# Neural-network predictions

crystal	symmetry	method	result
GaO₆SbSn	P3m1	ML-DFT-r2SCAN	ion-clamped dielectric constant (r²SCAN) 4.1
GeNdO₆P	Pna2₁	ML-r2SCANh	electronic part of the relative permittivity (εel) 3.3
Ba₂MgO₅Ti	Ima2	ML-HSE06, on the structure from r2SCAN+U	electronic part of the relative permittivity (εel) 3.9
SrLa2Cr2O7	I4/mmm	ML-r2SCAN+U and HSE06	electronic part of the relative permittivity (εel) 4.6
CaAl₂S₄ (calcium thioaluminate)	Pnma	ML-r2SCAN and r2SCAN+rVV10	electronic part of the relative permittivity (εel) 5.0
O₁₂U₃W	Cc	ML-DFT-r2SCAN	ion-clamped dielectric constant (r²SCAN) 4.7
O₆ScSr₂Ta	P321	ML-DFT-HSE06	electronic part of the relative permittivity (εel) 3.9
CsMnF4·2H2O	C2/c	ML-DFT-HSE06	electronic part of the relative permittivity (εel) 2.2